According to ML-r2SCAN+rVV10, a WSi2(110) contact to ML Sb2Te3 has an unrelaxed interfacial cleavage energy of 1.38 J/m2.
At the ML-r²SCAN level, Ag6Na2Sb(0 4 1) surface (Cmmm) shows a surface energy σ of 0.60 J/m2.
At the ML-r2SCAN+rVV10 level, CuSe2(101) on top of InF3(01-12) (remark: this method failed a lab check) shows a work of interfacial separation of 0.42 J/m2.
According to an ML model of a dielectric-dependent hybrid + SOC, the NaTa0.25Sb0.75O3/KTaO3 heterojunction, pseudomorphic on SrTiO3(001) (remark: this method failed a lab check) has a valence band offset (NaTa0.25Sb0.75O3 relative to KTaO3) of -0.44 eV.
At the ML-r2SCAN+rVV10 level, amorphous SrO-Al2O3 (33.3 mol% Al2O3, balance SrO) (remark: a learned potential made the glass) shows a ρ of 3.79 g/cm3.
At the ML-r2SCAN with HSE06's shift level, amorphous Lu2O3-TiO2-Ta2O5 (39.5 mol% Lu2O3 and 15.5 mol% Ta2O5, balance TiO2) (remark: a learned potential made the glass; this method failed a lab check) shows an estimated optical band gap Eg from the Tauc plot of 4.45 eV.
At the ML-r²SCAN level, the (210) surface of Cs3Ba7N (P4/mbm) shows a surface energy σ of 0.19 J/m2.
At the ML-HSE06 level, Ge on P's site in MgCdSi2P4 (I-4) (remark: further charges may be stable) shows an acceptor level (-/0) above Ev of 1.04 eV.
According to ML-r²SCAN, V3YMn4Rh8Sb8 (C2) has an estimated energy band gap of 0.00 eV.
According to ML-r2SCAN+rVV10, Cs4HfS4 (I-42m) has an electron effective mass of 0.76 m₀.
At the ML-r2SCAN+rVV10 with HSE06 band edges level, Fd-3m LaPt2(111) on P21/c CaTiSiO5(100) (remark: this method failed a lab check) shows an Ec − EF at the interface of 0.42 eV.
According to ML-r²SCAN, a dilute S solute in fcc aluminium has an impurity solution energy relative to its pure element of 0.82 eV.
According to ML-HSE06, RbSnGeSiP3 (Cmc21) has a high-frequency relative permittivity of 7.61.
At the ML-RPBE level, CoNi7Si8(-1 1 1) surface (P-1) shows an OH adsorption energy (RPBE) of -0.96 eV.
At the ML-r²SCAN level, largely disordered LaY/a-SiO2 (remark: a learned potential made the glass) shows a work of separation with slabs frozen at the interface geometry of 3.75 J/m2.
At the ML-r2SCAN+rVV10 level, the Pt(001)/C(110) (diamond type) interface (remark: this method failed a lab check) shows a work of separation (WoS) of 4.66 J/m2.
At the ML-DD-RSH-CAM level, H vacancy in CaCl2·6H2O (P321) (remark: further charges may be stable) shows an acceptor level (-/0) above Ev of 3.13 eV.
At the ML-r2SCAN+rVV10 level, Hf4ZrN (Cmmm) shows a rigidity modulus of 77 GPa.
At the ML-r2SCAN+rVV10 with HSE06 band edges level, the Ru(0001)/Sn-terminated orthorhombic perovskite-type CaSnO3(010) interface shows an Ec − EF at the interface of 1.43 eV.
At the ML-r2SCAN+rVV10 level, a RhTe2 contact to ML SnSe shows an unrelaxed interfacial cleavage energy of 0.43 J/m2.
According to ML-r2SCAN+rVV10, Mn2NbS4 (P2/m) has a heat of formation of -1.08 eV/atom.
According to ML-r2SCAN+U, Cu3Hf2Ta2O12 (Cmcm) has an incompressibility of 223 GPa.
At the ML-HSE06 + SOC level, the MgSTe (Te fraction 0.4375)/InP heterojunction, pseudomorphic on InP(001) (remark: this method failed a lab check) shows a valence band offset (MgS0.5625Te0.4375 relative to InP) of -0.37 eV.
At the ML-r²SCAN level, VReIr4(1 0 0) surface (P21/m) shows an electron work function of 4.91 eV.
According to ML-r²SCAN, CaTl2PdF6 (C2/m) has an effective mass of holes of 4.7 m₀.
At the ML-r2SCAN+rVV10 with HSE06 band edges level, P6/mmm NbAu2(11-20) on Fm-3m K2Te(111), fit 3 (remark: this method failed a lab check) shows an Ec − EF at the interface of 0.49 eV.
According to ML-r²SCAN, VN on AlGaSb2(110) has an interface energy per unit area of 0.76 J/m2.
At the ML-r2SCAN and HSE06 level, CuFe2Si2O7F2 (Pnma) shows a static k value of 8.6.
At the ML-r2SCAN+rVV10 level, hexagonal La(0001) on top of KMgF3(110) (remark: this method failed a lab check) shows a work of interfacial separation of 0.80 J/m2.
At the ML-HSE06 level, tin hexaselenohypodiphosphate (P21/c) shows an estimated energy band gap of 1.82 eV.
According to ML-r2SCAN+rVV10, C6H4Cl2CuN2Se (P21/m) (remark: without LO-TO splitting) has a highest optical phonon frequency at Γ of 3277 cm^-1.
At the ML-r²SCAN level, amorphous In37Hf34Zn18Ga11 oxide (remark: a learned potential made the glass) shows a low-frequency dielectric constant of 16.6.